Learned estimates of DFT results for materials that may not exist

We ran ML-r2SCAN on the (103) surface of ScRuAl5 [P4/mmm] and found that its vacuum work function is 4.25 eV.
We ran ML-r2SCAN on Gd2SiB2O8(100) [Pbcn, orthorhombic] and found that its valence band maximum below the vacuum level is 6.79 eV.
We ran ML-r²SCAN+rVV10 on lead tin oxide glass (Pb0.82Sn0.18O1.18) (remark: a learned potential made the glass) and found that its E_form is -1.36 eV/atom.
When magnesia(001) [I4/mmm, tetragonal] is calculated with ML-r2SCAN, the valence band maximum below the vacuum level is 5.16 eV.
We ran ML-r2SCAN on Nb2CrCo3Ga2 [Pn-3m] and found that its G-modulus is 99 GPa.
When C5H4FeN3O [Pnma] is calculated with ML-r²SCAN+rVV10 (remark: without LO-TO splitting), the highest-frequency Γ mode without LO–TO splitting is 3306 cm-1.
When silicon in palladium at 500 K is calculated with ML-r2SCAN, the grain-boundary segregation free energy ΔG_seg is -0.95 eV.
When substitutional N on the Ge site in germanium oxide [Pbcn, orthorhombic] (defect formation energy minimized over growth conditions) is calculated with ML-r²SCAN with HSE06 band edges (remark: further charges may be stable), the defect formation energy E^f for a mid-gap Fermi level is 7.53 eV.
We ran an ML model of the study of adsorption in HSE06+D4 (starting from r²SCAN's structures) on MnCrAl2(001) [P4/mmm, tetragonal] and found that its HSE06-D4 adsorption energy of HCOO is -2.90 eV.
We ran ML-r2SCAN on a stack with a mixed oxide of lutetium (75%) and boron (25%) between amorphous SiO2 and amorphous HfO2 (remark: a learned potential made the glass; this method failed a lab check; the HfO2 is largely crystalline) and found that its V_th shift is -0.204 V.
We ran ML-r²SCAN+rVV10 on a stack of two Na2Hf(OH)6 monolayers (remark: this method failed a lab check) and found that its interlayer separation energy is 0.456 J/m2.
We ran ML-r2SCAN on a dilute Nb solute in Re [P63/mmc] and found that its heat of solution ΔH_sol from the pure element is -0.19 eV.
When TaRePtZn [F-43m, cubic] is calculated with ML-r2SCAN, the plasma frequency is 2.08 eV.
We ran an ML model of the study of adsorption in HSE06+D4 (starting from r²SCAN's structures) on the (111) surface of TcMo3 [Pm-3m] and found that its HSE06-D4 adsorption energy of CO is -2.39 eV.
When TaV3O6 [Cmce, orthorhombic] is calculated with ML-r²SCAN+U, the predicted band gap is 0.73 eV.
We ran ML-r2SCAN on Sc2MnB3 [Pmm2, orthorhombic] and found that its G-modulus is 133 GPa.
When CaCo9Si4 [I4/mcm, tetragonal] is calculated with ML-r2SCAN, the predicted band gap is 0.00 eV.
We ran ML-r²SCAN+rVV10 with HSE06 band edges on the Sn(101)/single-layer GeS junction (remark: this method failed a lab check) and found that its n-type SBH is 1.02 eV.
When ordered Sn0.6Ge0.4O2 [Ibca, orthorhombic] is calculated with ML-HSE06, the E_f is -1.62 eV/atom.
When IrTeSe(11-20) [P3m1, trigonal] is calculated with ML-r²SCAN+rVV10, the vacuum work function is 5.12 eV.
When Si interstitial migration in Sc2AsSi2 [Immm, orthorhombic] (path: the easiest) is calculated with ML-r²SCAN on a learned potential's paths, the migration barrier E_m is 0.55 eV.
We ran ML-r2SCAN on a crystalline MgHf/amorphous Al2O3 stack (remark: a learned potential made the glass) and found that its unrelaxed work of adhesion is 3.08 J/m2.
When Sr2NBr(10-11)/NaYS2(10-14) is calculated with ML-r²SCAN+rVV10 (remark: this method failed a lab check), the work of interfacial separation is 0.55 J/m2.
When a stack with a mixed oxide of vanadium (75%) and uranium (25%) between amorphous SiO2 and amorphous HfO2 is calculated with ML-r2SCAN (remark: a learned potential made the glass; this method failed a lab check; the HfO2 is largely crystalline), the V_th shift is -0.241 V.